Estimates, from a fitted model

For each compound: ML-estimated C11 [gigapascals]; ML-estimated volume per atom [Å³]
La2.75Al0.25Te4 | 84 33
K3MnF7 | 49.9 15.6
KTl8Hg2Br13 | 28.0 33
Nb0.4Mo0.6 | 385 16.4
Fe0.67V0.33 | 272 12.0
TiNV | 400 11.2
Al3Pd (P4_2/mnm) | 190 15.9
CaIF | 66 25
RbSn3I13 | 16.1 45
Cr2Mn2O7 | 183 11.6
K3V5O9 | 219 12.4
SrI0.02Br0.98F | 87 22
GaAu3 | 150 16.5
GdAu2.71Fe0.29 | 153 19.5
FeAgPt6 | 280 14.9
BaY0.43Gd0.57Mn2O5 | 259 13.1
Ti0.6Nd0.4O1.909 (Fm-3m) | 293 12.1
Sn3W8 | 447 16.6
YVS4 | 96 22
HoNi2B2Ru | 348 11.8
Mn2.43Fe0.47Ca0.12B0.6Al1.38Si3O12 | 262 10.4
YbP3F18 | 30.5 14.1
Zr0.08Al0.616Ni3.04Sn0.264 | 250 11.9
Pr0.5Y0.5 | 59 33
MgSn2 | 67 25
Be0.92Si0.08 | 298 8.7
Sr3CoV2O9 | 160 13.0
Ba0.8Pb0.2S | 85 31
SnIr2 | 334 15.8
Pt0.7Ag0.3 | 304 15.4
Eu3Sn7 | 81 28
Fe0.35Mn0.65 | 182 12.1